Estimates for ideal, clean interfaces

crystal  theory  remark  work of separation [J/m²]
cubic ZrRu (100) on a cubic Cu3Au (100) substrate  estimated r2SCAN+rVV10  -  3.63
orthorhombic LiC (101) on an orthorhombic zinc silicon nitride (100) substrate  estimated r2SCAN+rVV10  -  1.52
cubic TmAu (110) on a rhombohedral diyttrium carbide (10-14) substrate  estimated r2SCAN+rVV10  -  2.01
tetragonal titanium trialuminide (112) on a tetragonal Na2HgO2 (001) substrate  estimated r2SCAN+rVV10  this method failed a lab check: work of separation  0.93